Surrogate-model predictions

* GaP, Mo–Al complex (Mo_Ga–Al_Ga): ML-estimated HSE06 binding energy E_b (isolated defects minus complex) for Al_Ga× + Mo_Ga•• ⇌ (Al_Ga-Mo_Ga)•• -0.05 eV
* rhombohedral perovskite LaAlO3, K–C complex (K_i–C_La): ML-HSE06 (remark: shallow levels aren't counted) charge-state transition level (3+/4+) referenced to the VBM 0.11 eV
* molybdenite (MoS2) (P63/mmc), Ti–Mg complex (Ti_Mo–Mg_Mo): ML-estimated HSE06 (remark: shallow levels aren't counted) charge-state transition level (2-/-) referenced to the VBM 0.72 eV
* 4H-SiC, H–Pt complex (H_i–Pt_Si): ML-HSE06 (remark: shallow levels aren't counted) charge-state transition level (2-/-) referenced to the VBM 2.28 eV
* orthorhombic Si2N2O (Cmc21), migration of the vanadium interstitial, q = 0: ML-predicted r²SCAN migration barrier 0.7 eV
* beta-Ga2O3, complex of interstitial vanadium and Mg at the Ga position: ML-HSE06 binding energy E_b (isolated defects minus complex) for neutral pair from neutral constituents 3.85 eV
* ordered Hf0.5Zr0.5O2 (Pc), Be–vacancy complex (Be_i–V_O), ordered mixed crystal: ML-HSE06 binding energy E_b (isolated defects minus complex) for V_O× + Be_i•• ⇌ (V_O-Be_i)•• 1.24 eV
* monoclinic HfO2 (P21/c), Ni–Nb complex (Ni_i–Nb_Hf): ML-estimated HSE06 (remark: shallow levels aren't counted) charge-state transition level (-/0) referenced to the VBM 4.45 eV
* alpha-SnO, S–N complex (S_O–N_O): ML-predicted HSE06 binding energy E_b (isolated defects minus complex) for Fermi level at the valence band maximum 0.45 eV
* monoclinic ZrO2, Mn–Ga complex (Mn_i–Ga_Zr): ML-predicted HSE06 (remark: shallow levels aren't counted) charge-state transition level (2+/3+) referenced to the VBM 1.52 eV
* hexagonal La2O3 (P-3m1), vacancy–Ca complex (V_O–Ca_La): ML-predicted HSE06 binding energy E_b (isolated defects minus complex) for Fermi level at the conduction band minimum -0.26 eV
* MgO, Zn–Fe complex (Zn_Mg–Fe_Mg): ML-predicted HSE06 (remark: shallow levels aren't counted) charge-state transition level (2-/-) referenced to the VBM 6.4 eV
* θ-Al2O3 (C2/m), migration of the Ge interstitial, q = +2: ML-estimated HSE06 migration barrier 0.88 eV
* InGaZnO4 (P2/m), Y–Ca complex (Y_In–Ca_In), ordered mixed crystal: surrogate HSE06 (remark: shallow levels aren't counted) charge-state transition level (0/+) referenced to the VBM 0.18 eV
* rock-salt TaC (Fm-3m), V_Ta-mediated S_Ta diffusion: surrogate r²SCAN migration barrier 5.04 eV
* rutile (TiO2), Mn–Li complex (Mn_Ti–Li_Ti): surrogate HSE06 binding energy E_b (isolated defects minus complex) for Li_Ti′′′ + Mn_Ti× ⇌ (Li_Ti-Mn_Ti)′′′ 0.08 eV
* ZrSiO4 (I41/amd), Ca–Be complex (Ca_Zr–Be_Zr): ML-HSE06 binding energy E_b (isolated defects minus complex) for Fermi level in the middle of the gap -0.92 eV
* Si, Co–P complex (Co_i–P_Si): ML-estimated HSE06 (remark: shallow levels aren't counted) charge-state transition level (0/+) referenced to the VBM 0.85 eV
* alpha-quartz SiO2, Na–As complex (Na_i–As_Si): estimated HSE06 binding energy E_b (isolated defects minus complex) for Fermi level at the valence band maximum -1.27 eV
* Cu2O (Pn-3m), Al on Cu's site next to interstitial Mn: ML-HSE06 (remark: shallow levels aren't counted) charge-state transition level (+/2+) referenced to the VBM 0.67 eV
* rutile SnO2 (P42/mnm), Ca–C complex (Ca_Sn–C_O): ML-HSE06 binding energy E_b (isolated defects minus complex) for C_O•• + Ca_Sn′′ ⇌ (C_O-Ca_Sn)× 2.34 eV
* GaN, Ni–In complex (Ni_Ga–In_Ga): ML-predicted HSE06 binding energy E_b (isolated defects minus complex) for In_Ga× + Ni_Ga× ⇌ (In_Ga-Ni_Ga)× 0.03 eV
* β-Si3N4, vacancy–Sn complex (V_N–Sn_Si): ML-estimated HSE06 binding energy E_b (isolated defects minus complex) for Fermi level in the middle of the gap 2.13 eV
* C (Fd-3m), Zr migration by the vacancy mechanism, diamond-cubic, on C's site, paired with a vacancy of C, charge -2: surrogate r²SCAN migration barrier 9.13 eV
* ZrN (Fm-3m), Sr migration by the vacancy mechanism, rock-salt, on N's site, paired with a vacancy of N: surrogate r²SCAN migration barrier 3.59 eV
* CdTe, migration of the Cr interstitial, q = +2: surrogate r²SCAN migration barrier 0.61 eV
* CaF2 (Fm-3m), Y–Sn complex (Y_Ca–Sn_Ca): surrogate HSE06 binding energy E_b (isolated defects minus complex) for Sn_Ca× + Y_Ca• ⇌ (Sn_Ca-Y_Ca)• 0.14 eV
* CuAu-type In0.5Ga0.5As, S–Al complex (S_As–Al_Ga), ordered mixed crystal: estimated HSE06 binding energy E_b (isolated defects minus complex) for neutral pair from neutral constituents 0.07 eV
* ZnSe, Sc–Lu complex (Sc_Zn–Lu_Zn): surrogate HSE06 binding energy E_b (isolated defects minus complex) for neutral pair from neutral constituents -0.16 eV
* GaSb, migration of the Zr interstitial, q = +4: ML-predicted r²SCAN migration barrier 1.8 eV
* zinc-blende boron nitride, Mn-on-B substitution next to a Zn-on-B substitution: surrogate HSE06 (remark: shallow levels aren't counted) charge-state transition level (-/0) referenced to the VBM 2.62 eV
* α-quartz GeO2 (P3121), Hf on Ge's site next to interstitial Ni: estimated HSE06 binding energy E_b (isolated defects minus complex) for Hf_Ge× + Ni_i• ⇌ (Hf_Ge-Ni_i)• 0.23 eV